{"compound": "Au(111) on SrMoO4(112) (scheelite structure)", "method": "ML-r²SCAN+rVV10 with HSE06 band edges", "electron barrier height [eV]": 1.89}
{"compound": "film of crystalline LaTaC2 on amorphous HfO2", "method": "ML-DFT (r2SCAN)", "remark": "a learned potential made the glass", "unrelaxed Wad [J/m2]": 2.25}
{"compound": "LuKO2", "space_group": "R-3m", "system": "neutral O vacancy, O-rich", "method": "ML-DFT (r2SCAN)", "formation energy [eV]": 7.23}
{"compound": "ScAg2(11-21) surface", "space_group": "No. 191", "method": "ML-r²SCAN+rVV10", "electron work function [eV]": 3.73}
{"compound": "Sr2Ta2O7", "space_group": "No. 63", "method": "ML-DFT (r2SCAN)", "incompressibility [GPa]": 137}
{"compound": "Gd3Pd2Tl3", "space_group": "No. 71", "method": "ML-DFT (r2SCAN)", "shear modulus of elasticity [GPa]": 25.1}
{"compound": "film of Sr3Co on amorphous SiO2", "method": "ML-DFT (r2SCAN)", "remark": "a learned potential made the glass; this method failed a lab check", "effective work function (EWF) [eV]": 2.86}
{"compound": "Hg2CuTeSe2", "space_group": "No. 160", "method": "ML-r²SCAN+rVV10", "remark": "without LO-TO splitting", "highest-frequency Γ mode without LO–TO splitting [cm⁻¹]": 197}